{"compound": "Ce4N2Se3", "space_group": "C2/c, No. 15", "method": "ML-HSE06", "predicted band-gap energy [eV]": 1.56}
{"compound": "Sr6Mg6V2Zn3Sb12", "space_group": "P2, No. 3", "method": "ML-HSE06", "predicted band-gap energy [eV]": 0.30}
{"compound": "Li2PtO2", "space_group": "Immm, No. 71", "method": "ML-HSE06", "predicted band-gap energy [eV]": 3.31}
{"compound": "C14H13N3O2", "space_group": "P-1, No. 2", "method": "ML-HSE06", "predicted band-gap energy [eV]": 3.31}
{"compound": "LaPrNiN2", "space_group": "I4cm, No. 108", "method": "ML-HSE06", "remark": "4f levels left out", "predicted band-gap energy [eV]": 0.00}
{"compound": "Ba2HfV2Sn2O13", "space_group": "Imm2, No. 44", "method": "ML-HSE06", "predicted band-gap energy [eV]": 4.34}
{"compound": "Ca6Ge2N", "space_group": "Fm-3m, No. 225", "method": "ML-HSE06", "predicted band-gap energy [eV]": 0.00}
{"compound": "RbK2PuF6", "space_group": "P2_1/c, No. 14", "method": "ML-GW (G0W0 from r²SCAN)", "predicted band-gap energy [eV]": 4.79}
{"compound": "ordered MgS0.25Se0.75", "space_group": "P-43m, No. 215", "method": "ML-HSE06", "predicted band-gap energy [eV]": 3.70}
{"compound": "Sr4In6O13", "space_group": "Iba2, No. 45", "method": "ML-DD-r²SCANH with spin-orbit coupling", "predicted band-gap energy [eV]": 2.77}
{"compound": "BaUO4", "space_group": "Pbcm", "method": "ML-HSE06", "predicted band-gap energy [eV]": 3.93}
{"compound": "Ba4Sr2Zn3F18", "space_group": "P2_1/c, No. 14", "method": "ML-HSE06", "predicted band-gap energy [eV]": 7.55}
{"compound": "Mg2NiSrF8", "space_group": "Cmmm, No. 65", "method": "ML-HSE06", "predicted band-gap energy [eV]": 6.53}
{"compound": "Na2BaSi4", "space_group": "Ima2, No. 46", "method": "ML-HSE06+D3", "predicted band-gap energy [eV]": 1.44}
{"compound": "Ba6SbAs3", "space_group": "I-42d", "method": "ML-HSE06", "predicted band-gap energy [eV]": 1.34}
{"compound": "AgCu7Mo3O16(ClO4)", "space_group": "P1", "method": "ML-HSE06", "predicted band-gap energy [eV]": 1.73}
{"compound": "Cs2BiBr5", "space_group": "Pnma, No. 62", "method": "ML-HSE06", "predicted band-gap energy [eV]": 3.72}
{"compound": "EuTiN3", "space_group": "Pm-3m, No. 221", "method": "ML-HSE06", "predicted band-gap energy [eV]": 0.00}
{"compound": "MgTa2Ni4Sb4", "space_group": "P1, No. 1", "method": "ML-DD-RSH-CAM with r²SCAN's spin-orbit coupling", "predicted band-gap energy [eV]": 0.59}
{"compound": "Sc4SiSe2S", "space_group": "P2/m, No. 10", "method": "ML-HSE06", "predicted band-gap energy [eV]": 0.00}
{"compound": "BiBO3", "space_group": "P212121", "method": "ML-HSE06+D3", "predicted band-gap energy [eV]": 4.61}
{"compound": "CuNi30RhV16F72", "space_group": "P3", "method": "ML-HSE06", "predicted band-gap energy [eV]": 1.78}
{"compound": "Ca3ZnO4", "space_group": "Pmmm", "method": "ML-HSE06", "predicted band-gap energy [eV]": 4.37}
{"compound": "Co2Hf3C5", "space_group": "Immm, No. 71", "method": "ML-HSE06", "predicted band-gap energy [eV]": 0.00}
{"compound": "AgCu2RhSe4", "space_group": "I-4", "method": "ML-HSE06+D3", "predicted band-gap energy [eV]": 0.00}
{"compound": "Ca3Sc2Si3O12", "space_group": "Ia-3d", "method": "ML-DD-r²SCANH", "predicted band-gap energy [eV]": 8.08}
{"compound": "Sr3B2P4", "space_group": "C2/c, No. 15", "method": "ML-HSE06 with spin-orbit coupling", "predicted band-gap energy [eV]": 1.74}
{"compound": "VPt5Ge2", "space_group": "Pm, No. 6", "method": "ML-HSE06", "predicted band-gap energy [eV]": 0.00}
{"compound": "C13H12PtO5", "space_group": "P-1, No. 2", "method": "ML-HSE06", "predicted band-gap energy [eV]": 3.20}
{"compound": "K3GdF6", "space_group": "P2_1/c, No. 14", "method": "ML-G0W0 with spin-orbit coupling", "predicted band-gap energy [eV]": 10.80}
{"compound": "CaMnO(SeO3)", "space_group": "P-1, No. 2", "method": "ML-HSE06", "predicted band-gap energy [eV]": 3.40}
{"compound": "Cs2CaSe2", "space_group": "Ibam, No. 72", "method": "ML-HSE06", "predicted band-gap energy [eV]": 3.31}